{"compound": "amorphous Hf61Zr22B17 oxide", "method": "ML-r2SCAN", "remark": "a learned potential made the glass", "low-frequency dielectric constant": 17.9}
{"compound": "triclinic MnV4Co4TeO18", "space_group": "P1", "system": "neutral Mn vacancy defect, Mn-rich", "method": "ML-r2SCAN+U", "defect formation enthalpy ΔH_f [eV]": 6.89}